Machine-learning estimates, not calculations

{"formula": "Ga1 In1 O4 Zn1", "sg": "P2/m", "case": "scandium-lithium pair (Sc_In–Li_i), chemically ordered alloy", "xc": "ML-estimated DFT-HSE06", "binding energy (positive if they attract) (Fermi level at mid-gap) [eV]": 0.07}
{"formula": "zinc-blende InP", "sg": "F-43m", "case": "Mn on In's site next to interstitial Mn", "xc": "estimated DFT-HSE06", "binding energy (positive if they attract) (Mn_In(-1) + Mn_i(+2) → Mn_In–Mn_i(+1)) [eV]": 1.42}
{"formula": "zinc-blende ZnS", "sg": "F-43m", "case": "Al on Zn's site next to W on Zn's site", "xc": "ML-predicted DFT-HSE06", "binding energy (positive if they attract) (between neutral defects) [eV]": 0.89}
{"formula": "2H-WSe2", "case": "molybdenum-rhenium pair (Mo_W–Re_W)", "xc": "ML-DFT-HSE06", "binding energy (positive if they attract) (Mo_W(0) + Re_W(-1) → Mo_W–Re_W(-1)) [eV]": -0.16}
{"formula": "bixbyite In2O3", "case": "gallium-carbon pair (Ga_In–C_i)", "xc": "ML-predicted DFT-HSE06", "binding energy (positive if they attract) (Ga_In(0) + C_i(+2) → Ga_In–C_i(+2)) [eV]": 0.89}
{"formula": "monoclinic Ga2O3", "case": "fluorine-nickel pair (F_O–Ni_Ga)", "xc": "ML-predicted DFT-HSE06", "binding energy (positive if they attract) (Fermi level at the conduction band's bottom) [eV]": 0.83}
{"formula": "cubic BAs", "case": "barium-vacancy pair (Ba_B–v_As)", "xc": "estimated DFT-HSE06", "binding energy (positive if they attract) (Ba_B(0) + v_As(0) → Ba_B–v_As(0)) [eV]": 3.73}
{"formula": "monoclinic HfO2", "sg": "P2_1/c", "case": "beryllium-indium pair (Be_Hf–In_Hf)", "xc": "estimated DFT-HSE06", "binding energy (positive if they attract) (Be_Hf(+1) + In_Hf(0) → Be_Hf–In_Hf(+1)) [eV]": 1.18}
{"formula": "ZB GaAs", "case": "beryllium-manganese pair (Be_Ga–Mn_i)", "xc": "ML-predicted DFT-HSE06", "binding energy (positive if they attract) (Be_Ga(-1) + Mn_i(+1) → Be_Ga–Mn_i(0)) [eV]": 0.59}
{"formula": "wurtzite GaN", "case": "lithium-tin pair (Li_Ga–Sn_Ga)", "xc": "ML-DFT-HSE06", "binding energy (positive if they attract) (Li_Ga(0) + Sn_Ga(+1) → Li_Ga–Sn_Ga(+1)) [eV]": 0.26}
{"formula": "β-Si3N4", "case": "germanium-sodium pair (Ge_Si–Na_Si)", "xc": "surrogate DFT-HSE06", "binding energy (positive if they attract) (Fermi level at mid-gap) [eV]": -0.04}
{"formula": "4H-SiC", "sg": "P6_3mc", "case": "arsenic-sodium pair (As_Si–Na_i)", "xc": "ML-DFT-HSE06", "binding energy (positive if they attract) (between neutral defects) [eV]": 0.35}
{"formula": "fluorite CaF2", "case": "lanthanum-tungsten pair (La_Ca–W_Ca)", "xc": "surrogate DFT-HSE06", "binding energy (positive if they attract) (La_Ca(0) + W_Ca(-2) → La_Ca–W_Ca(-2)) [eV]": 1.4}
{"formula": "baddeleyite (ZrO2)", "case": "silver-strontium pair (Ag_Zr–Sr_Zr)", "xc": "ML-predicted DFT-HSE06", "binding energy (positive if they attract) (Ag_Zr(-2) + Sr_Zr(-2) → Ag_Zr–Sr_Zr(-4)) [eV]": -0.22}
{"formula": "cubic diamond (C)", "case": "beryllium-tellurium pair (Be_C–Te_C)", "xc": "ML-predicted DFT-HSE06", "binding energy (positive if they attract) (Be_C(-1) + Te_C(+2) → Be_C–Te_C(+1)) [eV]": 4.53}
{"formula": "diamond-cubic Ge", "case": "boron-sodium pair (B_Ge–Na_i)", "xc": "surrogate DFT-HSE06", "binding energy (positive if they attract) (between neutral defects) [eV]": 1.01}
{"formula": "anatase TiO2", "sg": "I4_1/amd", "case": "indium-silicon pair (In_Ti–Si_Ti)", "xc": "surrogate DFT-HSE06", "binding energy (positive if they attract) (between neutral defects) [eV]": 0.27}
{"formula": "wurtzite ZnO", "sg": "P63mc", "case": "Nb on Zn's site next to interstitial N", "xc": "ML-predicted DFT-HSE06", "binding energy (positive if they attract) (Fermi level at mid-gap) [eV]": 1.64}
{"formula": "zinc-blende GaSb", "sg": "F-43m", "case": "Al on Ga's site next to Cu on Ga's site", "xc": "ML-estimated DFT-HSE06", "binding energy (positive if they attract) (Al_Ga(0) + Cu_Ga(-1) → Al_Ga–Cu_Ga(-1)) [eV]": 0.01}
{"formula": "h-BN", "sg": "P63/mmc", "case": "B on N's site next to interstitial vanadium (V, which isn't a vacancy)", "xc": "ML-DFT-HSE06", "binding energy (positive if they attract) (between neutral defects) [eV]": 4.65}
{"formula": "argutite (GeO2)", "case": "silver-vacancy pair (Ag_Ge–v_O)", "xc": "ML-predicted DFT-HSE06", "binding energy (positive if they attract) (Ag_Ge(-3) + v_O(0) → Ag_Ge–v_O(-3)) [eV]": 1.53}
{"formula": "w-AlN", "case": "rhenium-titanium pair (Re_Al–Ti_Al)", "xc": "ML-predicted DFT-HSE06", "binding energy (positive if they attract) (Re_Al(0) + Ti_Al(+1) → Re_Al–Ti_Al(+1)) [eV]": 0.38}
{"formula": "ZrSiO4", "sg": "I41/amd", "case": "C on Zr's site next to P on Zr's site", "xc": "estimated DFT-HSE06", "binding energy (positive if they attract) (between neutral defects) [eV]": 1.49}
{"formula": "ordered Hf0.5Zr0.5O2", "sg": "Pc", "case": "aluminum-sodium pair (Al_Zr–Na_Hf), chemically ordered alloy", "xc": "surrogate DFT-HSE06", "binding energy (positive if they attract) (Al_Zr(-1) + Na_Hf(0) → Al_Zr–Na_Hf(-1)) [eV]": 1.15}